These calculated values have been blurred a little, so none is exact.

The Gibbs free energy of grain boundary segregation for a solid solution of magnesium in tungsten at a temperature of 900 K, according to approximate r2SCAN, is -0.6 eV.
The table lists the approximate HSE06 (3+/+) level's depth below the conduction band minimum for a vacancy of O next to interstitial H in HfZrO4 (Pc, an ordered alloy) (remark: the atom fills the vacancy) as 2.98 eV.
Result for Pt on Si's site next to interstitial Si in diamond cubic Si (Fd-3m) (remark: Pt_Si–Si_i(0) has rearranged away from the named sites), approximate r2SCAN level, binding energy for Pt_Si^{0} + Si_i^{0} → (Pt_Si–Si_i)^{0} (energy cost of separating the pair): 3.14 eV.
What does approximate HSE06 give for the binding energy for neutral pair from neutral constituents (energy cost of separating the pair) of a Be substitutional on Ga next to a N substitutional on O in beta-gallium oxide? about 0.28 eV.
This section concerns migration of the vanadium interstitial in GeO2 (germanium dioxide) (P42/mnm, no. 136, rutile, charge state +2, unpaired electrons: 3), whose migration energy along [0 0 1] in approximate r2SCAN is about 1.0 eV.
What does approximate HSE06 give for the (-/2-) level's depth below the conduction band minimum of a N substitutional on O next to the O vacancy in monoclinic zirconia (remark: at or just beyond a band edge in HSE06)? about 0.08 eV.
Property: segregation energy relative to bulk silicon; system: Zn_Ge or Zn_Si at the Ge/Si(110) interface (1.59 x 10^14 cm^-2); approximate r2SCAN value: -0.80 eV.
If approximate r2SCAN is used for Sb in place of Ge at the interface of GaAs on Ge(001) (1.55×10¹⁴ per cm²), the resulting energy difference ΔE for Ge-site substitution in bulk-like Ge, measured from the main interface site is about 0.08 eV.
The value we adopt for the approximate r²SCAN (VASP, relaxed, spin orbit: False) electron injection barrier shift of Sb substituting for Ge in plane 3 (site 3, 2 Ge and 2 Si neighbors) at the a-Ti0.50(Si,Ge)0.50/Si0.5Ge0.5 interface, sample 9 is about -0.29 eV.
